# Properties predicted by machine learning for known or invented materials (not first-principles results)

With ML-HSE06, we obtain for Au3ITe3 (space group Pnma) an estimated band gap with SOC of 0.68 eV.
Calculations on LiNbO3 (space group R-3) with ML-r2SCAN yield a F_vib(298 K) of 43 meV/atom.
Calculations on ScInO3 (space group P2/m) (at 300 K) with ML-r2SCAN yield a 4ph percentage of the scattering rate of heat-carrying modes of 4.65.
With ML-r2SCAN, we obtain for InO7TaY2 (space group P1) (at a temperature of 300 K) an upper cut-off frequency enclosing 90% of the integrated spectral thermal conductivity κ(ω) of 184 cm^-1.
Calculations on O6PtSrTe (space group P312) with ML-r2SCAN yield a lattice contribution to the static dielectric constant of 4.9.
Calculations on I4/mmm Mn3Ga(001) covered by P6/mmm ThNi2(10-11) with ML-r2SCAN+rVV10 yield a Φ(film) − Φ(substrate) of -0.93 eV.
Calculations on Pd2RhSr6 (space group P21/c) with ML-r2SCAN yield an estimated band gap with SOC of 0.00 eV.
With ML-r2SCAN+rVV10 shifted to the HSE06 gap, we obtain for BeSr4Te5 (space group R3m) an ordinary-ray index of refraction at a wavelength of 589 nm of 2.51.
With ML-r2SCAN, we obtain for CuMo3Rh4 (space group Pmmm) a stiffness coefficient c13 of 198 GPa.
With ML-r2SCAN, we obtain for NdO12P4Rb (space group C2/c) (at a temperature of 300 K) a κL along c of 1.22 W m⁻¹ K⁻¹.
Calculations on I12La4PbSr (space group P-3m1) with ML-r2SCAN+rVV10 yield an estimated band gap with SOC of 0.84 eV.
Calculations on a Se3SiSn(100) slab (space group P21/c) (from the bulk band edges) with ML-HSE06 yield an E_vac − E_CBM of 3.52 eV.